Rough figures, taken from calculations and perturbed at random.

[approximate r2SCAN (VASP, unrelaxed)] The segregation energy ΔE_seg vs. bulk for P in a void of the film (site 3, with 2 Ti, 2 Ge and 2 Si as neighbours) at a contact of amorphous Ti0.50(Si,Ge)0.50 on Si0.5Ge0.5, sample 17 is -0.3 eV.
The approximate DFT (r2SCAN) functional places the unrelaxed work of separation for a-SiO₂ with a Cd₃W overlayer (remark: a learned potential made the glass) at 0.42 J/m^2.
The approximate hybrid DFT (HSE06) value of the site energy inside Si₀.₅Ge₀.₅ with respect to that inside Si for thallium substituted for germanium or silicon at the interface of Si₀.₅Ge₀.₅ grown on Si(001) (areal density 1.69 × 10¹⁴ cm⁻²) (remark: the alloy is an ordered stand-in) is about -0.25 eV.
With exchange and correlation described by approximate r2SCAN+rVV10, the interfacial work of separation for TlSe(110) on Si(100) is 1.4 J/m^2.
